- SrBeYRuO6 (#7): ML-r2SCAN meta-GGA gap slope with pressure -7 meV/GPa
- platinum tin telluride PtSnTe (#198): ML-r2SCAN meta-GGA gap slope with pressure 10 meV/GPa
- potassium holmium sulfide KHoS2 (#166): ML-r2SCAN+rVV10 (remark: 4f levels left out) gap slope with pressure -47 meV/GPa
- C5H4CoNO3P (#14): ML-r2SCAN+rVV10 gap slope with pressure -24 meV/GPa
- KLi2PS4 (I-42m): ML-r2SCAN meta-GGA gap slope with pressure -38 meV/GPa
- potassium yttrium cobalt bromide KYCoBr6 (#5): ML-r2SCAN+U+rVV10 gap slope with pressure -61 meV/GPa
- terbium osmium oxide Tb3OsO7 (#38): ML-r2SCAN meta-GGA (remark: 4f levels left out) gap slope with pressure -8 meV/GPa
- Hg3O4 (P21/c): ML-r2SCAN+rVV10 gap slope with pressure -24 meV/GPa
- C7H13ScPO9 (#2): ML-r2SCAN+U+rVV10 gap slope with pressure -58 meV/GPa
- SnIF (#31): ML-r2SCAN meta-GGA gap slope with pressure -137 meV/GPa
- Zn2OF4 (#9): ML-r2SCAN+rVV10 gap slope with pressure -9 meV/GPa